Estimates, from a fitted model

# ML-estimated bulk modulus B [GPa]; ML-estimated melting point [K]; ML-estimated atomic volume Ω [Å³]
Mg₃Cu₀.₇₉₆Au₀.₁₉₉Bi₀.₉₉₅Te₀.₀₁: 52 873 21.9
Ba(OsAs₃)₄: 142 1661 18.64
OsO₃: 188 1477 12.65
Sc₄Zn₇: 88 1386 17.48
PtNiO₂: 221 1779 10.62
FeBrO: 32.6 1016 18.41
Na₆CrI₁₂ (R3̄): 12.3 644 37.7
LiCd(NO2)3 (R3): 34.5 626 12.16